Estimates for ideal, clean interfaces

crystal; method; remark; work of separation [J/m²]
cubic Fe(100) on top of rhombohedral Ni3S2(01-12); ML-r2SCAN+rVV10; -; 3.39
hexagonal Zr5Ge3(10-10) on top of orthorhombic InPO4(001); ML-r2SCAN+rVV10; this method failed a lab check: work of separation; 3.15
delafossite PtCoO2(11-20) on top of bcc V(110); ML-r2SCAN+rVV10; -; 4.76
Al(111) on W5Si3(101) (W5Si3 structure); ML-r2SCAN+rVV10; this method has passed no lab check, and failed one on pairs that react; 3.3
antiperovskite Na3OCl(100) on top of tetragonal MnO2(100); ML-r2SCAN+rVV10; -; 1.45
monoclinic CuAl(11-2) on top of cubic RbI(100); ML-r2SCAN+rVV10; this method failed a lab check: work of separation; 0.43
hexagonal ScB2(10-11) on top of L21 Co2FeAl(110); ML-r2SCAN+rVV10; -; 3.77
film of Ag(111) on LaInO3(100) (orthorhombic perovskite structure); ML-r2SCAN+rVV10; this method failed a lab check: a work of adhesion's change between two substrates; 0.95
I4/mmm TiAl3(001) on Pm-3m NdCd(100); ML-r2SCAN+rVV10; -; 3.11
fcc Cu(111) on top of η′-Cu6Sn5(110); ML-r2SCAN+rVV10; -; 2.42
Im-3m Na(100) on C2/m BaBiO3(010); ML-r2SCAN+rVV10; this method failed a lab check: work of separation; 1.72
orthorhombic Hf3AlN(021) on top of trigonal AgScSe2(10-10); ML-r2SCAN+rVV10; this method failed a lab check: work of separation; 2.28
I41md NbAs(103) on R-3m Sr2NBr(0001); ML-r2SCAN+rVV10; this method failed a lab check: work of separation; 0.39
hexagonal Zr5Al3C(0001) on top of rhombohedral RbTbSe2(0001); ML-r2SCAN+rVV10; this method failed a lab check: work of separation; 0.49
film of Zn(0001) on ZrO2(001) (tetragonal zirconia structure); ML-r2SCAN+rVV10; this method failed a lab check: a work of adhesion's change between two substrates; 0.48
Pm-3m LaZn(110) on Cmcm AgCuS(110); ML-r2SCAN+rVV10; this method failed a lab check: work of separation; 2.2
monoclinic Ni3Sn4(001) on top of hexagonal Pt2Si3(10-10); ML-r2SCAN+rVV10; -; 1.95
hexagonal MoN(10-10) on top of cubic BN(100); ML-r2SCAN+rVV10; this method failed a lab check: work of separation; 2.33
hexagonal Pd2Si(0001) on top of monoclinic TaTe2(20-1); ML-r2SCAN+rVV10; -; 1.29
cubic MgAg(111) on top of orthorhombic BaCl2(001); ML-r2SCAN+rVV10; this method failed a lab check: work of separation; 0.7
tetragonal FePt(001) on top of L12 NbRh3(100); ML-r2SCAN+rVV10; -; 6.27
D03 LaMg3(110) on top of orthorhombic La2TiO5(001); ML-r2SCAN+rVV10; this method failed a lab check: work of separation; 1.41
orthorhombic SrCO3(101) on top of orthorhombic MgSiN2(010); ML-r2SCAN+rVV10; -; 1.14
TiSi2(021) (Cmcm) on top of cubic V3Sb(110); ML-r2SCAN+rVV10; -; 4.95
monoclinic HfSe3(10-1) on top of orthorhombic CaNb2O4(010); ML-r2SCAN+rVV10; -; 1.25
Mo(110) on N-ended Ti3AlN(001) (antiperovskite structure); ML-r2SCAN+rVV10; this method has passed no lab check, and failed one on pairs that react; 3.8
I4/mcm Ta2Si(101) on I-42m Cu2ZnGeSe4(101); ML-r2SCAN+rVV10; this method failed a lab check: work of separation; 2.43
tetragonal Hf5Te4(110) on top of α-Ta(110); ML-r2SCAN+rVV10; -; 2.42
monoclinic Pt6Si5(001) on top of MAX-phase Ti2AlN(10-10); ML-r2SCAN+rVV10; -; 2.76
I41/amd Sn(101) on Pnnm Pd2B(101); ML-r2SCAN+rVV10; -; 2.17
tetragonal Ti5Te4(100) on top of bcc Cr(111); ML-r2SCAN+rVV10; -; 1.82
P212121 BaSiO3(001) on R-3m LiCoO2(10-14); ML-r2SCAN+rVV10; -; 0.99